## InAs₁₋ₓPₓ (x = 0.0625)/In₀.₀₆₂₅Al₀.₉₃₇₅As₀.₁₈₇₅Sb₀.₈₁₂₅ interface, pseudomorphic on GaSb(001)
ML-HSE06+SOC results
remark: this method failed a lab check
VBO (first layer relative to the second layer): -0.15 eV

## Cs4Te3Se (P2/m), (101) surface
ML-r2SCAN+rVV10 results
ionization energy: 3.25 eV

## Sb (0001) in contact with Ca-terminated CaZrO₃ (010)
ML-r2SCAN+rVV10 with HSE06 band edges results
E_c − E_F at the interface: 3.28 eV

## Hf₃GaPd₂Ti₃ (P6̄2m)
ML-r2SCAN results
plasma energy: 2.32 eV

## BSCl (0 0 1) (Pnma)
ML-r2SCAN+rVV10 results
E_surf: 0.12 J m-2

## La3Pd4Y4 (Immm), (114) surface
ML-r2SCAN results
E_surf: 0.97 J m-2

## SrGa₂Sb₂O₇ (R32)
ML-r2SCAN results
electron effective mass m*: 1.03 mₑ

## monolayer InSe contacted by Pb (111)
ML-r2SCAN+rVV10 results
unrelaxed interfacial cleavage energy: 0.35 J m-2

## Mg8PtCd7Ge16P32 (P-4), (110) surface
ML-r2SCAN results
E_surf: 0.80 J m-2

## Ag₃RuO₃F₃ (101̄0) (R3)
ML-r2SCAN results
E_surf: 0.34 J m-2

## YMg₃As₃ (R3̄), Li_Mg center, Δμ at the growth limit of lowest defect ΔH_f
ML-r2SCAN+rVV10 with HSE06 band edges results
remark: further charges may be stable
formation energy ΔE_f with the Fermi level at the center of the bandgap: 0.13 eV

## Sb₂Se₃ (100) [Pnma] on a Rb₂S₅ (001) [P2₁2₁2₁] substrate
ML-r2SCAN+rVV10 with HSE06 band edges results
VBO (film relative to the substrate): 0.01 eV